Output of a DFT surrogate for known or invented materials (not calculations).

Q: What does ML-r2SCAN give for rhodium containing dissolved cadmium at 700 kelvin?
A: The free energy of solute segregation to grain boundaries is -0.59 eV.

Q: What does ML-r²SCAN+rVV10 with HSE06 band edges give for a cubic YAg(100) contact to magnesium chromite (100) [Fd3̄m] (remark: this method failed a lab check)?
A: The electron injection barrier is 1.77 eV.